Machine-learning estimates, not calculations

{"compound": "HfZrO4", "space_group": "Pc", "system": "Re on Hf's site next to W on Hf's site, an ordered alloy", "method": "ML-estimated hybrid DFT (HSE06)", "remark": "shallow levels aren't counted", "transition level above valence band (-4/-5) [eV]": 5.24}
{"compound": "2H-WS₂", "system": "gallium substitutional on tungsten complexed with a niobium substitutional on tungsten (Ga_W–Nb_W)", "method": "ML-estimated hybrid DFT (HSE06)", "binding energy (positive if they attract) (Ga_W(0) + Nb_W(-1) → Ga_W–Nb_W(-1)) [eV]": 0.06}
{"compound": "rhombohedral LaAlO₃", "space_group": "No. 167", "system": "beryllium substitutional on aluminum complexed with a copper substitutional on aluminum (Be_Al–Cu_Al)", "method": "ML-estimated hybrid DFT (HSE06)", "binding energy (positive if they attract) (Be_Al(-1) + Cu_Al(-1) → Be_Al–Cu_Al(-2)) [eV]": 0.06}
{"compound": "hexagonal La₂O₃", "system": "aluminum substitutional on lanthanum complexed with a titanium substitutional on lanthanum (Al_La–Ti_La)", "method": "ML-estimated hybrid DFT (HSE06)", "remark": "shallow levels aren't counted", "transition level above valence band (+1/0) [eV]": 3.98}